compound, space group, functional, remark, result
Ag₂ZnRuO₄, P2/c, ML-r2SCAN+U, -, bulk modulus 140 GPa
Ru(11-20)/monolayer WSi₂N₄, -, ML-r2SCAN+rVV10 with HSE06 band edges, this method failed a lab check, electron barrier 0.57 eV